Output of a DFT surrogate (not first-principles results)

ML-r2SCAN+rVV10 run on AgZn4S4Cl in C2, (100) slab, from the bulk band edges finished: IP = 6.20 eV
ML-r2SCAN run on Sr2Ag2NiO2S2 in I4/mmm, (001) slab, from the bulk band edges finished: IP = 5.35 eV
ML-r2SCAN+rVV10 run on Sr7P2Os2O11 in P63mc, (10-11) slab, from the bulk band edges finished: IP = 2.93 eV
ML-r2SCAN run on YVO4 in I41/amd, (110) surface, from the bulk band edges finished: IP = 8.15 eV
ML-HSE06 run on MgGeO3 (magnesium metagermanate) in Cmcm, (011) slab, from the bulk band edges finished: IP = 9.37 eV
ML-HSE06 run on Ag2HgSiSe4 in Pmn21, (110) slab, from the bulk band edges finished: IP = 5.65 eV
ML-HSE06 run on Ag2GeS3 in Cmc21, (100) slab, from the bulk band edges finished: IP = 6.17 eV
ML-HSE06 run on MgInAlSiS6 in P31, (0001) surface, from the bulk band edges finished: IP = 7.23 eV
ML-HSE06 run on Na2TiP2 in Ibam, (130) slab, from the bulk band edges finished: IP = 3.56 eV
ML-r2SCAN+rVV10 run on K2HgCl4 in Pna21, (010) slab, from the bulk band edges finished: IP = 6.68 eV
ML-r2SCAN+rVV10 run on Na2Te (sodium telluride) in Fm-3m, (110) slab, from the bulk band edges finished: IP = 5.00 eV
ML-HSE06 run on ZrRuBeSi in F-43m, (100) slab, from the bulk band edges finished: IP = 3.89 eV
ML-HSE06 run on SrCaMgAsP in Cmc21, (100) slab, from the bulk band edges finished: IP = 4.16 eV
ML-HSE06 run on VAsO4 in Pnna, (210) surface, from the bulk band edges finished: IP = 8.25 eV
ML-r2SCAN run on BiAuO3 in Pbcm, (211) slab, from the bulk band edges finished: IP = 6.11 eV
ML-r2SCAN run on Gd2Si2Te7 in P-1, (001) surface, from the bulk band edges finished: IP = 5.41 eV
ML-r2SCAN+U run on SrNiSi2O6 in C2/c, (010) slab, from the bulk band edges finished: IP = 6.80 eV
ML-HSE06 run on SrMg3S2O2 in P-1, (-113) slab, from the bulk band edges finished: IP = 5.65 eV
ML-r2SCAN run on KDy(TeO3)2 in C2/c, (110) surface, from the bulk band edges (remark: 4f levels left out) finished: IP = 6.19 eV
ML-r2SCAN run on SrHgF4 in I4/mcm, (001) slab, from the bulk band edges finished: IP = 8.04 eV
ML-HSE06 run on MgTaO2 in P63/mmc, (10-11) slab, from the bulk band edges finished: IP = 3.53 eV
ML-HSE06 run on FrRb3H4 in I4/mmm, (114) slab, from the bulk band edges finished: IP = 3.56 eV
ML-r2SCAN run on La3YVS7 in P63, (11-20) slab, from the bulk band edges finished: IP = 3.32 eV
ML-HSE06 run on InBr2 (indium dibromide) in Pnna, (101) slab, from the bulk band edges finished: IP = 6.68 eV